# Properties predicted by machine learning for real and hypothetical materials (not first-principles results)

* a-SiO2/a-HfO2 (oxide layer: 75% Dy + 25% Ge): ML-r2SCAN meta-GGA (remark: a learned potential made the glass; this method failed a lab check; the HfO2 is largely crystalline) threshold shift -0.312 V
* a-SiO2/a-HfO2 (oxide layer: 75% Ho + 25% Ga): ML-r2SCAN meta-GGA (remark: a learned potential made the glass; this method failed a lab check; the HfO2 is largely crystalline) threshold shift -0.265 V
* a-SiO2/CsO_x/a-HfO2 (3.6×10¹⁴ Cs atoms/cm² in the interlayer): ML-r2SCAN meta-GGA (remark: a learned potential made the glass; this method failed a lab check; the HfO2 is largely crystalline) threshold shift -2.185 V
* a-SiO2/a-HfO2 (oxide layer: 75% La + 25% Ba): ML-r2SCAN meta-GGA (remark: a learned potential made the glass; this method failed a lab check; the HfO2 is largely crystalline) threshold shift -0.889 V
* a-SiO2/a-HfO2 (oxide layer: 50% Ca + 50% La): ML-r2SCAN meta-GGA (remark: a learned potential made the glass; this method failed a lab check; the HfO2 is largely crystalline) threshold shift -0.789 V
* a-SiO2/a-HfO2 (oxide layer: 50% La + 50% V): ML-r2SCAN meta-GGA (remark: a learned potential made the glass; this method failed a lab check; the HfO2 is largely crystalline) threshold shift -0.386 V
* a-SiO2/a-HfO2 (oxide layer: 75% Sn + 25% B): ML-r2SCAN meta-GGA (remark: a learned potential made the glass; this method failed a lab check; the HfO2 is largely crystalline) threshold shift -0.041 V
* amorphous SiO2/HfO2 with an oxide layer of 75% Mo and 25% Sc: ML-r2SCAN meta-GGA (remark: a learned potential made the glass; this method failed a lab check; the HfO2 is largely crystalline) threshold shift -0.197 V